# A fitted model's guesses

According to ML-r2SCAN, Lu8TaAlO14 [R3m] has an electronic polarizability volume of 41.6 Å³ per formula unit.
According to ML-r2SCAN, tetragonal K₂MgV₄O₁₂ [P4/nbm] has an electronic polarizability volume of 30.0 Å³ per formula unit.
According to ML-HSE06, tetragonal Lu₂Mo₂O₇ [I4₁/a] has an electronic polarizability volume of 19.3 Å³ per formula unit.
At the ML-r2SCAN level, tetragonal Y₂VO₄(PO₄) [I4̄m2] shows an electronic polarizability volume of 16.6 Å³ per formula unit.